ML estimates for known or invented materials (not calculations):

ML-r2SCAN meta-GGA gives Na4Zn3V3O12Cl (P63) an electronic dielectric permittivity ε_el (r2SCAN meta-GGA) of 2.88.

ML-r2SCAN and r2SCAN+rVV10 predicts that IS2Tl5 (I4/mcm) has a high-frequency dielectric constant of 9.9.

ML-r2SCAN+U and HSE06 gives MnO6SnV (Pca2_1) a high-frequency dielectric constant of 5.85.

ML-r2SCAN meta-GGA predicts that As3In5Na2Se7SnZn (P-1) has an electronic dielectric permittivity ε_el (r2SCAN meta-GGA) of 7.42.

ML-r2SCAN meta-GGA gives BeCsKS4Si (I-4) an electronic dielectric permittivity ε_el (r2SCAN meta-GGA) of 3.85.

ML-r2SCAN meta-GGA gives LaRa2VN4 (I-42m) a high-frequency dielectric constant of 6.93.

ML-PBEsol+U predicts that CoO6Pb2Pu (C2/m) has a high-frequency dielectric constant of 9.0.

ML-HSE06 hybrid DFT predicts that KNa4GaSi3O10 (C2/c) has a high-frequency dielectric constant of 2.39.